Estimated by a model fitted to DFT

compound, functional, remark, work of separation [J m-2]
CoSi₂ (111) [Fm3̄m]/Rb₂Se (111) [Fm3̄m] interface, estimated r2SCAN+rVV10, this method failed a lab check: work of separation, 0.51
CoAl (110) on top of HfSi (111), estimated r2SCAN+rVV10, "this method has passed no lab check, and failed one on pairs that react", 3.17
Cu (111) [Fm3̄m]/KN₃ (100) [I4/mcm] interface, estimated r2SCAN+rVV10, this method failed a lab check: work of separation, 0.59
VB₂ (101̄2) [P6/mmm]/InTe (110) [Fm3̄m] interface, estimated r2SCAN+rVV10, -, 2.13
Ag₂F (101̄0) [P3̄m1]/NaMgF₃ (001) [Pnma] interface, estimated r2SCAN+rVV10, this method failed a lab check: work of separation, 0.91
RbLuS₂ (101̄4) [R3̄m]/BaSnO₃ (110) [Pm3̄m] interface, estimated r2SCAN+rVV10, -, 0.94
SiTe₂ (0001) [P3̄m1]/SrGa₂Te₄ (010) [Cccm] interface, estimated r2SCAN+rVV10, this method failed a lab check: work of separation, 0.35
Ta₂N (0001) [P3̄1m]/In (101) [I4/mmm] interface, estimated r2SCAN+rVV10, -, 3.08
P63/mmc Ti2AlC(0001) on P63/mmc Hf(10-11), estimated r2SCAN+rVV10, -, 3.95
Cu₂ZnSiTe₄ (001) [I4̄2m]/K₂HgO₂ (001) [I4/mmm] interface, estimated r2SCAN+rVV10, -, 0.25
W (110) [Im3̄m]/CaHCl (001) [P4/nmm] interface, estimated r2SCAN+rVV10, this method failed a lab check: work of separation, 0.49
NdAlO₃ (101̄4) [R3̄c]/TiPtSn (110) [F4̄3m] interface, estimated r2SCAN+rVV10, -, 1.79
Ni₂Si (100) [Pnma]/YAg (110) [Pm3̄m] interface, estimated r2SCAN+rVV10, -, 3.35
B₁₃C₂ (011̄2) [R3̄m]/TbZn (110) [Pm3̄m] interface, estimated r2SCAN+rVV10, -, 3.5
SrIn₂P₂ (0001) [P6₃/mmc]/NaYS₂ (0001) [R3̄m] interface, estimated r2SCAN+rVV10, -, 0.42
Pm-3m ZrIr3(110) on Fd-3m ZrMo2(110), estimated r2SCAN+rVV10, -, 6.54